| Crystal | Symmetry | Theory | Shear modulus μ [GPa] |
|---|---|---|---|
| Pr9Mg12Al5Tl12Co3 | Immm, no. 71 | ML-DFT (r2SCAN) | 37 |
| Ba2BiCu3O6 (barium bismuth copper oxide) | Pmm2, no. 25 | ML-DFT (r2SCAN) | 32 |